| crystal | symmetry | theory | visible light transmittance of a 10 nm film [%] |
|---|---|---|---|
| CaRhCu$_4$Pt$_2$ | P4/mmm, #123 | ML-DFT-r2SCAN | 24.1 |